1. As1 Ni1 O5 Y1 (space group P-1): ML-HSE06, on the structure from r²SCAN+U electronic permittivity 3.56
2. Zr2WS4(PS4)2 (space group Pbcn): ML-r²SCAN electronic permittivity by r2SCAN 5.18